ML estimates for materials that may not exist

amorphous Al<sub>24.7</sub>Hf<sub>5.1</sub>Ca<sub>5.1</sub>Si<sub>4.3</sub>O<sub>60.9</sub> by ML-r2SCAN+rVV10 (remark: a learned potential made the glass) => formation energy -3.29 eV/atom
Sc<sub>5</sub>RbS<sub>8</sub> [C2/m], at 300 K by ML-r2SCAN+rVV10 => isotopically pure lattice thermal conductivity 2.28 W/(m K)
MgAg<sub>3</sub> [Cmcm] by ML-r²SCAN => shear modulus 28.6 GPa
amorphous Hf<sub>37.3</sub>Al<sub>5.6</sub>O<sub>5.7</sub>N<sub>51.4</sub> by ML-r2SCAN+rVV10 (remark: a learned potential made the glass) => formation energy -1.95 eV/atom
amorphous germanium-antimony-tellurium (13 at.% Ge, 19 at.% Sb and 68 at.% Te) by ML-r2SCAN+rVV10 (remark: a learned potential made the glass) => Young's modulus 21.3 GPa
Sc4Si3 [I-43d], (321) surface by ML-RPBE => adsorption energy of CO by RPBE -1.84 eV
Ga₃KRb [I4/mmm] by ML-r²SCAN => electronic permittivity 14.9
PaBaRb<sub>2</sub>S<sub>4</sub> [P2/m] by ML-r2SCAN+rVV10 => formation energy -1.93 eV/atom
CaLaMnN4 [P21/m] by ML-HSE => electronic permittivity 5.92
SnB<sub>2</sub>O<sub>5</sub> [Pna2<sub>1</sub>] by ML-r2SCAN+rVV10 => predicted band gap 3.55 eV
NbZr<sub>3</sub>N<sub>3</sub>(010) surface [Cmcm] by ML-r²SCAN => surface energy 1.66 J/m2
a-ZrO<sub>2</sub> with a crystalline HfTiC<sub>2</sub> metal gate by ML-r²SCAN (remark: a learned potential made the glass) => unrelaxed work of separation 2.05 J/m²